Surrogate-model predictions

{"compound": "monoclinic zirconia", "space_group": "P21/c, no. 14", "system": "Te replacing O adjacent to Ca replacing Zr", "method": "surrogate HSE", "binding energy (positive if they attract) (Ca_Zr(-2) + Te_O(+2) → Ca_Zr–Te_O(0)) [eV]": 1.68}
{"compound": "ferroelectric orthorhombic hafnium oxide", "system": "vacancy on the Hf sublattice adjacent to Si replacing O", "method": "surrogate HSE", "binding energy (positive if they attract) (Si_O(0) + v_Hf(-4) → Si_O–v_Hf(-4)) [eV]": 1.82}
{"compound": "4H-silicon carbide", "system": "interstitial Cu atom adjacent to interstitial C", "method": "ML-estimated HSE", "binding energy (positive if they attract) (C_i(+2) + Cu_i(+1) → C_i–Cu_i(+3)) [eV]": -0.56}
{"compound": "low quartz (silica)", "system": "I replacing O adjacent to As replacing Si", "method": "estimated HSE", "binding energy (positive if they attract) (As_Si(-1) + I_O(0) → As_Si–I_O(-1)) [eV]": 1.42}
{"compound": "zinc-blende SiGe", "space_group": "F-43m", "system": "N on Si's site next to interstitial N, an ordered alloy", "method": "estimated HSE", "binding energy (positive if they attract) (N_Si(-1) + N_i(-1) → N_Si–N_i(-2)) [eV]": 0.77}
{"compound": "c-silicon", "system": "interstitial Na atom adjacent to a substitutional N impurity", "method": "ML-predicted HSE", "binding energy (positive if they attract) (Fermi level at the conduction band's bottom) [eV]": 1.16}
{"compound": "HfSiO4", "space_group": "I41/amd", "system": "Ba on Hf's site next to interstitial F", "method": "ML-predicted HSE", "binding energy (positive if they attract) (Ba_Hf(-1) + F_i(0) → Ba_Hf–F_i(-1)) [eV]": 1.63}
{"compound": "zinc-blende ZnS", "system": "La replacing Zn adjacent to Al replacing Zn", "method": "ML-predicted HSE", "binding energy (positive if they attract) (Al_Zn(+1) + La_Zn(+1) + 2 e⁻ → Al_Zn–La_Zn(0)) [eV]": -0.2}
{"compound": "ordered Hf0.5Zr0.5O2", "space_group": "Pc, no. 7", "system": "vacancy on the O sublattice adjacent to Al replacing Zr, long-range-ordered alloy", "method": "surrogate HSE", "binding energy (positive if they attract) (Al_Zr(-1) + v_O(+2) → Al_Zr–v_O(+1)) [eV]": 1.18}
{"compound": "beta-Ga2O3", "space_group": "C2/m", "system": "interstitial Ga next to interstitial Li", "method": "ML-estimated HSE", "binding energy (positive if they attract) (Ga_i(+1) + Li_i(+1) → Ga_i–Li_i(+2)) [eV]": -0.13}
{"compound": "zinc-blende indium phosphide", "system": "interstitial Li atom adjacent to a P-on-In antisite", "method": "ML-estimated HSE", "binding energy (positive if they attract) (Fermi level at the conduction band's bottom) [eV]": 0.46}
{"compound": "α-Al2O3", "space_group": "R-3c", "system": "interstitial Co next to interstitial O", "method": "estimated HSE", "binding energy (positive if they attract) (Co_i(-1) + O_i(-2) → Co_i–O_i(-3)) [eV]": 0.21}
{"compound": "zircon (ZrSiO4)", "system": "Li replacing Si adjacent to C replacing Si", "method": "ML-HSE", "binding energy (positive if they attract) (Fermi level at the valence band's top) [eV]": 0.75}
{"compound": "rhombohedral perovskite lanthanum aluminate", "system": "Zn replacing La adjacent to Mn replacing Al", "method": "estimated HSE", "binding energy (positive if they attract) (Mn_Al(+2) + Zn_La(0) → Mn_Al–Zn_La(+2)) [eV]": 0.63}
{"compound": "boron nitride", "space_group": "F-43m, no. 216", "system": "Zn replacing B adjacent to Ti replacing B", "method": "ML-HSE", "binding energy (positive if they attract) (Ti_B(+1) + Zn_B(0) → Ti_B–Zn_B(+1)) [eV]": 0.41}
{"compound": "carbon", "space_group": "Fd-3m, no. 227", "system": "interstitial Fe atom adjacent to a substitutional P impurity", "method": "ML-predicted HSE", "binding energy (positive if they attract) (P_C(0) + Fe_i(-1) → P_C–Fe_i(-1)) [eV]": 2.44}
{"compound": "InGaZnO4", "space_group": "P2/m", "system": "Y on Zn's site next to interstitial O, an ordered alloy", "method": "surrogate HSE", "binding energy (positive if they attract) (Y_Zn(+1) + O_i(-2) → Y_Zn–O_i(-1)) [eV]": 1.67}
{"compound": "CuAu-I ordered In0.5Ga0.5As", "space_group": "P-4m2, no. 115", "system": "interstitial H atom adjacent to an interstitial C atom, long-range-ordered alloy", "method": "ML-estimated HSE", "binding energy (positive if they attract) (between neutral defects) [eV]": 1.04}
{"compound": "zinc-blende gallium phosphide", "space_group": "F-43m, no. 216", "system": "interstitial vanadium atom adjacent to Sn replacing Ga", "method": "ML-HSE", "binding energy (positive if they attract) (Sn_Ga(+1) + vanadium_i(+1) → Sn_Ga–vanadium_i(+2)) [eV]": -0.28}
{"compound": "cubic scandium oxide", "system": "interstitial Li atom adjacent to F replacing O", "method": "ML-predicted HSE", "binding energy (positive if they attract) (Fermi level at the conduction band's bottom) [eV]": 0.4}
{"compound": "tungstenite (tungsten disulfide)", "space_group": "P63/mmc, no. 194", "system": "vacancy on the S sublattice adjacent to Ti replacing W", "method": "estimated HSE", "binding energy (positive if they attract) (between neutral defects) [eV]": 0.36}
{"compound": "α-SnO", "space_group": "P4/nmm", "system": "Na on Sn's site next to Te on O's site", "method": "estimated HSE", "binding energy (positive if they attract) (Fermi level at mid-gap) [eV]": 0.29}
{"compound": "antiferrodistortive strontium titanate", "system": "interstitial Cu atom adjacent to Na replacing Sr", "method": "estimated HSE", "binding energy (positive if they attract) (Na_Sr(-1) + Cu_i(+2) → Na_Sr–Cu_i(+1)) [eV]": 0.4}
{"compound": "bixbyite indium oxide", "system": "vacancy on the In sublattice adjacent to Te replacing O", "method": "surrogate HSE", "binding energy (positive if they attract) (Fermi level at mid-gap) [eV]": 5.48}